| Crystal | Symmetry | Method | Formation energy per atom [eV atom⁻¹] |
|---|---|---|---|
| Hf<sub>3</sub>LiTe<sub>6</sub> | P-3m1 | ML-r2SCAN | -1.0 |
| Al<sub>5</sub>GeNi<sub>4</sub>ScZr<sub>2</sub> | Amm2 | ML-r2SCAN | -0.7 |
| CuLa<sub>2</sub>Sn<sub>6</sub> | Amm2 | ML-r2SCAN | -0.5 |
| AlBiGa<sub>2</sub>Te<sub>6</sub> | C2/c | ML-r2SCAN | -0.4 |
| AlAs<sub>3</sub>Fr<sub>6</sub> | P2<sub>1</sub>/m | ML-r²SCAN+rVV10 | -0.6 |
| Mg3Ir4Ni | P4/mmm | ML-r2SCAN | -0.2 |
| AgZr3S6 | R-3 | ML-r2SCAN | -1.6 |
| CoMn<sub>2</sub>Ni<sub>9</sub> | P4/mmm | ML-r2SCAN | -0.1 |